Task: estimate the ML-r2SCAN result for paired Rh-on-Mg and Mg-on-Rh antisites in Sr₁₁La₆Mg₄SnRh₄ (P6̄2m, No. 189) (charge: 0).
Answer: energy to exchange two nearby atoms 0.92 eV

Task: estimate the ML-r2SCAN result for paired Au-on-Sr and Sr-on-Au antisites in Sr₂AuN (Cmcm, No. 63) (charge: 0).
Answer: energy to exchange two nearby atoms 2.78 eV

Q: What does ML-r2SCAN give for Ca and Zr on each other's sites in Zr3Ca3Ge (Fd-3m) (charge: 0)?
A: The energy to exchange two nearby atoms is 0.73 eV.

Q: What does ML-r2SCAN give for paired Fe-on-Ce and Ce-on-Fe antisites in CeFe₄Si₁₂ (Im3̄, No. 204) (charge: 0)?
A: The energy to exchange two nearby atoms is 6.06 eV.

Task: estimate the ML-r2SCAN result for Ir and Hf on each other's sites in Sr2HfIrO6 (I4/m) (charge: 0).
Answer: energy to exchange two nearby atoms 0.79 eV

Q: What does ML-r2SCAN give for paired Ba-on-Ge and Ge-on-Ba antisites in BaGe (Cmcm, No. 63) (charge: 0)?
A: The energy to exchange two nearby atoms is 4.32 eV.

Q: What does ML-r2SCAN give for Cd and Ca on each other's sites in Ca14CdZnO16 (P4/mmm) (charge: 0)?
A: The energy to exchange two nearby atoms is -0.22 eV.

Task: estimate the ML-r2SCAN result for paired B-on-Ir and Ir-on-B antisites in CaIr₂B₂ (Fddd, No. 70) (charge: 0).
Answer: energy to exchange two nearby atoms 3.13 eV

Task: estimate the ML-r2SCAN result for paired Ca-on-Pd and Pd-on-Ca antisites in CaPd₂Sn₂ (C2/m, No. 12) (charge: 0).
Answer: energy to exchange two nearby atoms 2.12 eV

Task: estimate the ML-r2SCAN+rVV10 result for paired As-on-Ge and Ge-on-As antisites in GeAs₄Se₈ (F4̄3m, No. 216) (charge: 0).
Answer: energy to exchange two nearby atoms 0.84 eV

Q: What does ML-r2SCAN give for paired Hf-on-Zr and Zr-on-Hf antisites in Hf₂ZrCu₆ (P6/mmm, No. 191) (charge: 0)?
A: The energy to exchange two nearby atoms is -0.08 eV.

Task: estimate the ML-r2SCAN result for Pu and Ce on each other's sites in Ce3PuO8 (R-3m) (charge: 0).
Answer: energy to exchange two nearby atoms 0.24 eV

Task: estimate the ML-r2SCAN result for Cd and Li on each other's sites in LiCd6 (P4/mmm) (charge: 0).
Answer: energy to exchange two nearby atoms 0.29 eV

Task: estimate the ML-r2SCAN result for paired Co-on-Se and Se-on-Co antisites in Co₃Se₂ (R32, No. 155) (charge: 0).
Answer: energy to exchange two nearby atoms 4.88 eV

Q: What does ML-r2SCAN give for paired Co-on-Ni and Ni-on-Co antisites in NiCo₂Te₄ (Fd3̄m, No. 227) (charge: 0)?
A: The energy to exchange two nearby atoms is 0.23 eV.

Q: What does ML-r2SCAN give for Al and Pd on each other's sites in Pd4Al23 (P63/mmc) (charge: 0)?
A: The energy to exchange two nearby atoms is 1.07 eV.